Estimates, from a fitted model

Columns: ML-estimated average atomic volume [Å³]; ML-estimated Young's modulus [GPa]
Cs3InAs2 is 41.0, 18
Ba14Ce2Ga3C3N19 is 19.42, 66
Ca2Cr3Se2C9O17 is 15.60, 45
KBi2SO3F5 is 15.72, 43
Na2AlF6 is 12.09, 44
CsGe2V3O12 is 14.70, 90
ordered Nb0.5Ta0.5O2 is 11.67, 250
Ba3GaCl3F6 (P63/m) is 19.50, 54
RePd3 is 14.43, 270
C5H3N is 10.24, 19
Mn2B6SrO12 (P21/c) is 9.51, 170
F8Mo2O2Se4Te3 is 20.4, 26
Ir0.3Pt0.7W is 15.09, 420
Mg7.2Ni1.8B2C4Cl8 is 17.32, 61
La7P12Te17 is 28.2, 59
Cs5O2 is 45.0, 9